Properties predicted by machine learning for known or invented materials.

| formula | symmetry | theory | mdh* [m₀] |
|---|---|---|---|
| Pt2O2Te3Se4Cl8 | Cc | ML-r2SCAN+U+rVV10 | 4.2 |
| LiNiRuO4 | Imma | ML-r2SCAN+U | 2.73 |
| CdSnO3 | R3c | ML-r²SCAN | 9.0 |
| H21C22BrN4O6 | P-1, #2 | ML-r2SCAN+rVV10 | 9.3 |